Hf3NbC4 (#12); ML-r2SCAN; cohesive energy: 7.95 eV/atom
Ti3MoSb2C2 (#156); ML-r2SCAN; cohesive energy: 5.64 eV/atom
Sr2Sc3Ti6O4 (#12); ML-r2SCAN; cohesive energy: 5.36 eV/atom
Hf2Ir3In2 (#166); ML-r2SCAN; cohesive energy: 6.32 eV/atom
Ti3Ga2Sn3O15 (#2); ML-r2SCAN+rVV10; cohesive energy: 5.75 eV/atom
Sc3Rh6Ga2 (#229); ML-r2SCAN; cohesive energy: 5.40 eV/atom
Os3RuSe8 (#8); ML-r2SCAN; cohesive energy: 4.64 eV/atom
K2AcReN4 (#82); ML-r2SCAN; cohesive energy: 4.76 eV/atom